Ge$_{46}$Sb$_{8}$S$_{39}$Se$_{7}$ glass / ML-r2SCAN+D3 (remark: a learned potential made the glass) / formation energy per atom: -0.1 eV atom⁻¹
Cd$_{2}$F$_{5}$ (C2/c) / ML-HSE / predicted band gap: 1.6 eV
GaTaO$_{4}$ (Pnc2), $\mathrm{Ir_{Ga}}$ / an ML model of the study of a defect (r2SCAN, against HSE06's band edges, with one trapped carrier's self-interaction removed) (remark: further charges may be stable) / defect formation energy for a midgap Fermi level, minimized over the allowed atomic chemical potentials: 0.7 eV
59TeO$_{2}$-41SiO$_{2}$ glass (mol%) / ML-r²SCAN (remark: a learned potential made the glass) / static dielectric constant: 12
K$_{2}$Zr$_{2}$V$_{2}$CuO$_{11}$ (P6$_{3}$22) / ML-r2SCAN and HSE06 / ε$_{s}$: 16
amorphous Sb72Sc15Mg13 oxide / ML-r²SCAN (remark: a learned potential made the glass) / predicted E$_{g}$ including tail states: 2.7 eV
Ca2GeB2O7 (P-421m) / ML-r²SCAN / ε$_{∞}$: 3.1
ScZn$_{2}$CuSnS$_{5}$ (Pc) / ML-r²SCAN / formation enthalpy: -1.0 eV atom⁻¹